Learned estimates of DFT results for real and hypothetical materials (not calculations)

Crystal  Space group  Theory  Remark  Result
Na5TlCo2Hf2V6O24  C2/c  ML-r²SCAN  -  orientation-averaged linear expansion coefficient α(300 K) 11.0 ppm/°C
amorphous Sr26.3Si19O35.6N19.2  -  ML-r²SCAN  a learned potential made the glass  estimated gap with tail states 2.47 eV